## tetragonal MgMnO₈Se₂ in I4̄m2
ML-r2SCAN+U results
CBM effective mass: 0.46 m0

## tetragonal Ge₃O₄ in P4₂/mbc
ML-DFT (r2SCAN) results
CBM effective mass: 0.53 m0